Surrogate-model predictions

A Cl-for-O substitution neighboring a vanadium interstitial defect in zircon-type ZrSiO4 was studied in surrogate HSE06, where its complex binding energy (positive if bound) for Fermi energy at mid-gap equals -0.57 eV. P on Zr's site next to interstitial C in monoclinic ZrO2 (P21/c) was studied in surrogate HSE06, where its pair binding energy for a Fermi level at mid-gap equals 1.76 eV. Cl_O with a neighbouring V_O in the -1 charge state in HfSiO4 (zircon-type) was studied in surrogate r2SCAN, where its long-range migration barrier equals 4.35 eV. Within ML-HSE06, substitutional Cl on the N site and substitutional Ti on the Al site on neighbouring sites in wurtzite AlN (remark: shallow levels aren't counted) is found to have a +2/+1 ionization level above the VBM of 3.51 eV. B on Hf's site next to interstitial Ni in HfO2 (Pca21) was studied in surrogate HSE06 (remark: shallow levels aren't counted), where its 0/-1 level relative to the VBM equals 3.55 eV. Within surrogate HSE06, the 1NN complex of Zn occupying one Zr site with the Ta_Hf substitutional defect in HfZrO4 (Pc) (an ordered alloy) is found to have a binding energy (positive if they attract) (Ta_Hf(0) + Zn_Zr(-2) → Ta_Hf–Zn_Zr(-2)) of 0.21 eV. Within ML-HSE06, Mo substituting for Ga paired with a H_i interstitial in β-Ga2O3 (remark: shallow levels aren't counted) is found to have a +4/+3 thermodynamic level (from VBM) of 1.08 eV. The first-neighbour pair formed by the K_Zn substitutional defect and the Y_Zn substitutional defect in crystalline InGaZnO4, with Ga and Zn ordered in rows was studied in surrogate HSE06 (remark: shallow levels aren't counted), where its ε(+2/+1) above the valence band maximum equals 0.32 eV.